# Output of a DFT surrogate for known or invented materials (not calculations)

formula; symmetry; system; theory; remark; transition level above valence band (0/-1) [eV]
ordered In0.125Ga0.875As; F-43m, cubic; C_{As} center; ML-r2SCAN with HSE06 band edges; further charges may be stable; 0.0